Machine-learning estimates, not calculations

{"compound": "Si3N4", "space_group": "P63/m", "system": "Bi_int in charge state +1, β-phase", "method": "ML-r2SCAN", "hopping barrier for long-range diffusion [eV]": 0.21}
{"compound": "bixbyite In2O3", "system": "Ca_In-Sn_In pair", "method": "ML-predicted HSE06", "binding energy with the Fermi level at the conduction band's bottom [eV]": 0.47}
{"compound": "4H-SiC", "system": "Ge substituting for Si and substitutional Sb on the C site side by side", "method": "estimated HSE06", "remark": "shallow levels aren't counted", "transition level below conduction band (+2/+1) [eV]": 3.14}
{"compound": "diamond cubic Si", "space_group": "Fd-3m", "system": "P replacing a Si atom paired with a Cu interstitial", "method": "ML-estimated HSE06", "binding energy with the Fermi level at mid-gap [eV]": -0.41}
{"compound": "zinc-blende SiGe", "space_group": "F-43m", "system": "As_Si-N_i pair, an ordered alloy", "method": "ML-HSE06", "neutral complex dissociation energy [eV]": 1.1}
{"compound": "theta-Al2O3", "space_group": "C2/m", "system": "substitutional Ti on the Al sublattice beside Ga on the Al site", "method": "ML-predicted HSE06", "binding energy of the 0 complex [eV]": 0}
{"compound": "Hf0.5Zr0.5O2 in hafnia's polar orthorhombic form, with Hf and Zr in alternate (001) planes", "system": "Cd on Zr's site next to Sr on Zr's site", "method": "ML-predicted HSE06", "neutral binding energy [eV]": 0.87}
{"compound": "monoclinic HfO2", "space_group": "P21/c", "system": "La_Hf-O_i pair", "method": "surrogate HSE06", "remark": "shallow levels aren't counted", "CBM-referenced depth of ε(+2/+1) [eV]": 5.24}
{"compound": "β-Ga2O3", "system": "P on Ga's site next to a vacancy of O", "method": "ML-estimated HSE06", "fixed-charge binding energy (q = +2) [eV]": 0.01}
{"compound": "α-quartz SiO2", "space_group": "P3221", "system": "Re_Si-F_i pair", "method": "ML-HSE06", "binding energy (positive if they attract) (Re_Si(0) + F_i(-1) → Re_Si–F_i(-1)) [eV]": 0.68}
{"compound": "2H-WSe2", "space_group": "P63/mmc", "system": "nearest-neighbor pair of interstitial Li and a Ti atom occupying a W site", "method": "surrogate HSE06", "remark": "shallow levels aren't counted", "location of ε(0/-1) above the valence band edge [eV]": 0.26}
{"compound": "zinc-blende InP", "system": "interstitial Cl next to interstitial H", "method": "estimated HSE06", "binding energy (positive if they attract) (Cl_i(+1) + H_i(+1) → Cl_i–H_i(+2)) [eV]": 0.05}
{"compound": "cubic BAs", "space_group": "F-43m", "system": "As substituting for B paired with substitutional W on the B sublattice", "method": "surrogate HSE06", "remark": "shallow levels aren't counted", "ε(+2/+1) above the valence band maximum [eV]": 0.79}
{"compound": "rutile SnO2", "system": "S substituting for O in the first coordination shell of one F atom in place of a host O atom", "method": "ML-estimated HSE06", "defect-pair binding energy for F_O(+1) + S_O(0) → F_O–S_O(+1) [eV]": 0.25}
{"compound": "zinc-blende GaP", "system": "Cl on P's site next to Sn on Ga's site", "method": "ML-predicted HSE06", "defect-pair binding energy for Cl_P(0) + Sn_Ga(+1) → Cl_P–Sn_Ga(+1) [eV]": 0.56}
{"compound": "wurtzite ZnO", "space_group": "P63mc", "system": "Fe substituting for Zn next to Si at a Zn site", "method": "ML-HSE06", "binding energy (positive if they attract) (Fe_Zn(+1) + Si_Zn(+2) → Fe_Zn–Si_Zn(+3)) [eV]": -0.9}